According to ML-r²SCAN, SrCa2Cd2As2S2 (R-3m) has a predicted band gap of 1.44 eV. According to ML-r2SCAN+rVV10, PuCe₂K₃Se₆ (C2/m) has a predicted band gap of 0.62 eV. According to ML-r²SCAN, Zn₄Pd₂Y₃ (C2/m) has a predicted band gap of 0.00 eV. According to ML-r2SCAN+rVV10, VRbCl₆ (R3̄) has a predicted band gap of 1.00 eV. At the ML-r²SCAN level, Fe₉Ga₃VTa₂Si₄ (Imma) shows a predicted band gap of 0.00 eV. According to ML-PBEsol, VTiB₂ (Amm2) has a predicted band gap of 0.00 eV. According to ML-r2SCAN+rVV10, Ti₂BaSe₅ (P2₁/m) has a predicted band gap of 0.07 eV. At the ML-r²SCAN level, ThY₂SiON₄ (Cmc2₁) shows a predicted band gap of 2.27 eV. At the ML-r²SCAN level, Tm₂CO (C2/c) (remark: 4f levels left out) shows a predicted band gap of 0.00 eV. At the ML-r²SCAN level, Zn₈AgHf₂ (Immm) shows a predicted band gap of 0.00 eV. According to ML-r2SCAN+rVV10, SnSbTe (Pnna) has a predicted band gap of 0.81 eV. At the ML-r2SCAN+U level, Ag₃LiNa₂Te₆O₂₄ (P1̄) shows a predicted band gap of 0.95 eV.